formula; space group; system; theory; remark; result
(100) CsGd3F10 surface; Fm-3m; from the bulk band edges; ML-r2SCAN; -; valence band maximum below the vacuum level 7.88 eV
Cs6CaS4; P63mc; -; ML-r2SCAN+rVV10; -; me* 0.44 m_0
Ca6La14Rh7GeO42; R3; -; ML-HSE06; -; predicted electronic band gap 1.05 eV
film of Os(0001) on Mg-terminated KMgF3(001) (cubic perovskite structure); -; -; ML-r2SCAN+rVV10; this method failed a lab check; work of separation (WoS) 0.56 J m⁻²
β-AlGaO3/β-Ga2O3 heterojunction on β-Al0.5In0.25Ga1.25O3(010); -; -; an ML model of a dielectric-dependent hybrid + SOC; this method failed a lab check; conduction band offset of β-Ga2O3 with respect to β-AlGaO3 -1.06 eV
SrNd2Sc2O7; I4/mmm; -; ML-r2SCAN; -; me* 0.83 m_0
Li2Se2; P6_3/mmc; Li vacancy migration, ion charge: 1, path: the easiest; ML-HSE06 on a learned potential's paths; -; activation energy for migration 0.23 eV
HfSn7O16; Immm; -; ML-HSE06; -; ε(0) 12.6
InAg2PbS4; Cmc21; -; ML-r2SCAN; -; average linear thermal expansivity at room temperature 10.2 ppm/K
ML MoTe2/HfSiS interface; -; -; ML-r2SCAN+rVV10; -; unrelaxed work of separation W_sep 0.32 J m⁻²
SbI3; R-3; Te on Sb's site; ML-r2SCAN+rVV10 with HSE06 band edges; further charges may be stable; charge-state transition level (+/0) referenced to the VBM 1.24 eV
4H-SiC(0001)–Nb3Te interface; -; -; ML-r2SCAN with HSE06 band edges; this method failed a lab check; Schottky barrier height for electrons 0.97 eV
PdMg7Hg7TcSe8S8; Pm; -; ML-r2SCAN+rVV10; -; shear modulus 14.0 GPa
cubic Ca(111)/cubic K2Se(111); -; -; ML-r2SCAN+rVV10 with HSE06 band edges; this method failed a lab check; Schottky barrier height for electrons 0.15 eV
(110) Sr2YGaS5 surface; Cmc2_1; from the bulk band edges; ML-r2SCAN; -; valence band maximum below the vacuum level 6.05 eV
ScSi2O6; C2/c; -; ML-r2SCAN; -; ΔEf -3.04 eV/atom
In0.875Al0.125As0.5P0.5/InP0.375As0.625 on InP(110); -; -; ML-HSE06 + SOC; this method failed a lab check; conduction band offset of InP0.375As0.625 with respect to In0.875Al0.125As0.5P0.5 -0.21 eV
rhombohedral CaCN2(11-20)/orthorhombic Rh2S3(001) heterojunction; -; -; ML-r2SCAN+rVV10 with HSE06 band edges; -; valence band offset of CaCN2 with respect to Rh2S3 -0.78 eV
film of cubic CoAl2O4(100) on β-Mo2N(100); -; -; ML-r2SCAN+rVV10; this method failed a lab check; work of interfacial separation 2.67 J m⁻²
crystalline Ti3Ru gate electrode on a-HfO2, with 2 interfacial O atoms per nm²; -; -; ML-r2SCAN; "a learned potential made the glass; this method failed a lab check"; effective work function 3.68 eV
YLa2O4; Cmcm; -; ML-PBEsol; -; incompressibility 133 GPa
(20-21) LaAl3C3 surface; P6_3/mmc; from the bulk band edges; ML-HSE06; -; valence band maximum below the vacuum level 3.58 eV
PbHClF2; P2_1/m; -; ML-r2SCAN; -; shear modulus 13.9 GPa
ML PtSe2/Cr(110) interface; -; -; ML-r2SCAN+rVV10; -; unrelaxed work of separation W_sep 2.25 J m⁻²
LaNiCuSi2; P4/nmm; -; ML-r2SCAN, from the Fermi surface; -; mean plasma energy ħω_p 4.73 eV
In0.8125Ga0.1875As/In0.125Al0.75Ga0.125As0.5Sb0.5 heterojunction on InP(001); -; -; ML-HSE06 + SOC; this method failed a lab check; conduction band offset of In0.125Al0.75Ga0.125As0.5Sb0.5 with respect to In0.8125Ga0.1875As 1.14 eV
Fddd SrN6(113) on P63mc BeO(10-10); -; -; ML-r2SCAN+rVV10; this method failed a lab check; work of interfacial separation 0.68 J m⁻²
YP4; I4/mmm; -; ML-r2SCAN; -; room-temperature resistivity 35.6 uOhm cm
ZrTi3V16Cr3W; I4/mmm; -; ML-r2SCAN; -; predicted electronic band gap 0.00 eV
Cu3W4O12; Im-3; -; ML-r2SCAN+U; -; Drude plasma frequency 3.18 eV
C4H12B10O4; P-1; (100) surface; ML-r2SCAN; -; valence band maximum below the vacuum level 6.82 eV
monoclinic ScNbO4(110)/Ruddlesden-Popper Ba2ZrS4(001) heterojunction; -; -; ML-r2SCAN+rVV10 with HSE06 band edges; -; valence band offset of ScNbO4 with respect to Ba2ZrS4 -2.13 eV